* cubic HfCu2Zn (Fm-3m): ML-DFT (r2SCAN) plasma energy 5.04 eV
* MoPb/a-ZrO2 interface: ML-DFT (r2SCAN) (remark: a learned potential made the glass; this method failed a lab check) effective work function 4.20 eV
* Mo3Ga/O-terminated diamond(111): ML-r2SCAN with HSE06 band edges (remark: this method failed a lab check) Φ_Bn 3.48 eV
* amorphous As69Se19S12: ML-r2SCAN+D3 (remark: a learned potential made the glass) predicted E_g excluding tail states 1.48 eV
* monoclinic Cu6Zn3In4S12 (P2), v_{S}: ML-DD-RSH-CAM (remark: further charges may be stable) ε(+1/0) − E_v 0.82 eV
* Y6Hf5N9 (I-42d), (111) surface: ML-DFT (r2SCAN) surface energy γ 1.69 J/m^2
* cubic Ca2CuRhAs2 (F-43m): ML-hybrid DFT (HSE06) predicted band gap 0.00 eV
* tetragonal Sc2Cr7Mo24Ru24W7 (P4/mmm): ML-hybrid DFT (HSE06) predicted band gap 0.00 eV
* Al0.5625Ga0.4375As/GaAs on In0.375Ga0.625As(001): ML-HSE06 + SOC (remark: this method failed a lab check) conduction-band edge of GaAs above that of Al0.5625Ga0.4375As -0.47 eV
* tetragonal SmAgS2 (I4_1md), (101) facet, from the bulk band edges: ML-DFT (r2SCAN) (remark: 4f levels left out) valence band maximum below the vacuum level 5.20 eV
* orthorhombic VAsTe (Immm): ML-hybrid DFT (HSE06) predicted band gap 0.00 eV
* monoclinic TlNbO4 (P2/c), Yb_{Tl}: ML-r2SCAN with HSE06 band edges (remark: further charges may be stable) ε(0/-1) − E_v 3.36 eV
* tetragonal ZnNi12Ga3 (P4/mmm): ML-DFT (r2SCAN) E_form -0.22 eV per atom
* rhombohedral Sc5Al5FeCu (R-3m): ML-DFT (r2SCAN) plasma energy 2.41 eV
* monoclinic Sc2BiO3At3 (P2_1/m): ML-DFT (r2SCAN) r2SCAN high-frequency relative permittivity 6.01
* tetragonal TiPt (P4/mmm), (101) facet: ML-BEEF-vdW, on RPBE's structures N adsorption energy (BEEF-vdW) -1.70 eV
* tetragonal Li8H9C4N2Cl4O12 (I4): ML-r2SCAN+rVV10 hole effective mass m_p* 14.4 m_0
* tetragonal Ba2Ag2CoO2Se2 (I4/mmm), (103) facet: ML-DFT (r2SCAN) surface energy γ 0.61 J/m^2
* rhombohedral Li6WO6 (R-3): ML-DFT (r2SCAN) E_form -2.27 eV per atom
* two-layer SnS4I: ML-r2SCAN+rVV10 (remark: this method failed a lab check) energy per unit area required to separate the layers 0.241 J/m^2
* amorphous Al0.54Ba0.27Pb0.19O1.27: ML-r2SCAN+rVV10 (remark: a learned potential made the glass) Young modulus 57 GPa
* rhombohedral ScTiZn2MoO8 (R-3m), Zn_{Sc}: ML-hybrid DFT (HSE06) (remark: further charges may be stable) ε(0/-1) − E_v 0.53 eV
* monoclinic VO(AsO4) (P2_1/c): ML-r2SCAN+rVV10 E_form -1.91 eV per atom
* amorphous Ta0.5Si0.26Nb0.12Zr0.12O2.31: ML-r2SCAN with HSE06's shift (remark: a learned potential made the glass; this method failed a lab check) predicted Tauc band gap 4.65 eV